Approximate values from a learned model for possibly hypothetical materials.

1. 1L-WSSe (S side down) in contact with Zn(0001): ML-r2SCAN+rVV10 unrelaxed work of separation 0.45 J/m²
2. 1L-MoSi2N4 in contact with TaC(100): ML-r2SCAN+rVV10 unrelaxed work of separation 0.48 J/m²
3. 1L-TiS3 in contact with CuZn(110): ML-r2SCAN+rVV10 unrelaxed work of separation 0.67 J/m²
4. 1L-HfS2 in contact with Bi(01-12): ML-r2SCAN+rVV10 unrelaxed work of separation 0.34 J/m²
5. 1L-GeSe in contact with Sn(101): ML-r2SCAN+rVV10 unrelaxed work of separation 0.51 J/m²
6. 1L-MoTe2 in contact with Sb(01-12): ML-r2SCAN+rVV10 unrelaxed work of separation 0.37 J/m²
7. 1L-ZrSe2 in contact with VSe2: ML-r2SCAN+rVV10 unrelaxed work of separation 0.27 J/m²
8. 1L-MoSe2 in contact with Fe(110): ML-r2SCAN+rVV10 unrelaxed work of separation 1.38 J/m²
9. monolayer MoSi2N4 on VS2: ML-r2SCAN+rVV10 unrelaxed work of separation 0.32 J/m²
10. 1L-GaTe in contact with CoSi2(110): ML-r2SCAN+rVV10 unrelaxed work of separation 0.65 J/m²
11. 1L-WS2 in contact with AuIn2(111): ML-r2SCAN+rVV10 unrelaxed work of separation 0.40 J/m²
12. 1L-SnSe in contact with Ga(010): ML-r2SCAN+rVV10 unrelaxed work of separation 1.05 J/m²